Rough figures, taken from calculations and perturbed at random.

Q: What is the approximate r2SCAN with HSE06 band edges electron barrier for the MoIr$_3$–AlN(000$\bar{1}$) interface (remark: this method failed its lab check)? A: about 2.36 eV.
Property: top of the highest hop in which the guest moves; system: Vac$_\text{O}$-mediated S$_\text{O}$ diffusion in Al$_2$O$_3$ (R$\bar{3}$c, #167, corundum, doubly positive); approximate DFT (r2SCAN) value: 2.2 eV.
Modelling S in place of Ge or Si at the interface of Si0.5Ge0.5 on Si(001) (1.69×10¹⁴ per cm²) (remark: the alloy is an ordered stand-in) with approximate hybrid DFT (HSE06), one finds that the segregation energy (from the interior of Si0.5Ge0.5) is about -0.1 eV.
At the approximate hybrid DFT (HSE06) level, the migration barrier (in all three dimensions) for N migration by the interstitial mechanism in GaAs (F-43m, zinc-blende, charge -1) is 1.48 eV.
